formula; space group; system; functional; remark; result
junction between β-(InxLu1−x)2O3 (x = 0.125) and β-(AlxGa1−x)2O3 (x = 0.25), (010) orientation, at the in-plane lattice constant of β-Ga2O3; -; -; an ML model of a dielectric-dependent hybrid with spin–orbit coupling; this method failed a lab check; electron barrier from the first layer into the second -0.56 eV
LaThSiO4N; P21/c; -; ML-r2SCAN+rVV10; -; shear modulus 64 GPa
Ti; P63/mmc; Pt as a dilute alloying solute; ML-r2SCAN; -; heat of solution from its element -1.80 eV
amorphous In29As28Sn12Mg31; -; -; ML-r2SCAN+rVV10; a learned potential made the glass; Young's modulus 51.5 GPa
BaTaO2N; P-3; -; ML-r2SCAN; -; electronic permittivity by r2SCAN 5.48
V5N2(310) surface; C2/c; -; ML-PBEsol; -; surface energy 2.95 J/m2
amorphous Ge45Se47S8; -; -; ML-r2SCAN; a learned potential made the glass; static dielectric constant 16.9
Sr2SiSn3O10(1-31) surface; P1; from the bulk band edges; ML-HSE06; -; ionization energy 7.60 eV